A fitted model's guesses for known or invented materials (not simulated directly)

Q: What does ML-r²SCAN give for amorphous Sb26Ge15Se51Te8 (remark: a learned potential made the glass)?
A: The static dielectric constant ε<sub>0</sub> is 20.0.